Estimated by a model fitted to DFT

* hexagonal CrSb(101̄0) grown on cubic K₂SnCl₆(110): ML-predicted r2SCAN+rVV10 (remark: this method failed a lab check: work of separation) work per unit area to separate the interface into two free surfaces 0.7 J/m²
* Im-3m Nb(111) on Pnma BaI2(001): ML-predicted r2SCAN+rVV10 (remark: this method failed a lab check: work of separation) work per unit area to separate the interface into two free surfaces 0.9 J/m²